Estimated by a model fitted to DFT

When a NiAl(110) coating on RuSi(110) is calculated with estimated r²SCAN+rVV10 (remark: this method has passed no lab check, and failed one on pairs that react), the work of separation W<sub>sep</sub> is 3.55 J m⁻². When LaRh<sub>2</sub>(111) on a B<sub>6</sub>As(01-12) substrate is calculated with estimated r²SCAN+rVV10 (remark: this method failed a lab check: work of separation), the work of separation W<sub>sep</sub> is 2.74 J m⁻². We ran estimated r²SCAN+rVV10 on In(110) on a KLaO<sub>2</sub>(10-14) substrate (remark: this method failed a lab check: work of separation) and found that its work of separation W<sub>sep</sub> is 0.6 J m⁻². We ran estimated r²SCAN+rVV10 on NbRh<sub>3</sub>(100) on a ZrW<sub>2</sub>(110) substrate and found that its work of separation W<sub>sep</sub> is 5.4 J m⁻².